ML-r2SCAN gives LaCoZn2 in Cmcm a B0 of 71 GPa.
ML-r2SCAN+rVV10 gives ordered Cs₁.₇₅Li₀.₂₅Se₃ in R3̄ a B0 of 15 GPa.